Estimates, from a fitted model

compound | ML-estimated E_g [eV]
tetragonal AlInAg2Te4 (space group I-4, no. 82) 1.52
Li5GaS4 3.92
Al0.02In0.98P 1.43
Ba2Ti2As2Ir4O17 2.06
ZnSiSb2 1.18
K2Te0.48Se0.52Br6 2.05
Ba6Se5Te 3.24
Si0.96Ge0.04 1.07
Sn1.99Ge0.01S 0.89
Nd3MnFeS7 1.12
Sb1.98Cr0.02Te3 0.27
Li3SBr0.5I0.5 4.33
monoclinic TlSbAs2S6 (space group P21, no. 4) 1.92
RbLaNb2O7 3.47
K1.7Na0.3PdCl4 1.81
Ba0.05Cd0.95Se2 1.59
Na1.8Sr0.2SnO3 4.09
Yb6TeAg2S9 1.68
YFe3B4O12 2.62
BaZrS0.71Se2.29 1.38
CdS0.12Se0.88 1.74
Fe2AgBiTe5 0.11
K2LiAlP2 2.22
EuTmAgPd3S6 0.89